compound & theory & remark & hole barrier from the first layer into the second [eV] \\
\hline
InGaAs (In fraction 0.75)/InAsSb (Sb fraction 0.25) heterostructure, strained to GaAs (001) & ML-HSE06 with spin–orbit coupling & this method failed a lab check & -0.45 \\
In$_{0.5}$Ga$_{0.5}$As$_{0.25}$P$_{0.75}$/GaP heterostructure, strained to Al$_{0.625}$Ga$_{0.375}$P (110) & ML-HSE06 with spin–orbit coupling & this method failed a lab check & 0.49 \\
In$_{0.1875}$Al$_{0.375}$Ga$_{0.4375}$N/CdZnO (Cd fraction 0.125) heterostructure, strained to ZnO (10$\bar{1}$0) & ML-HSE06 with spin–orbit coupling & this method failed a lab check & -0.20 \\
ZnSe/In$_{0.5625}$Al$_{0.4375}$As$_{0.6875}$Sb$_{0.3125}$ heterostructure, strained to GaSb (001) & ML-HSE06 with spin–orbit coupling & this method failed a lab check & -0.68 \\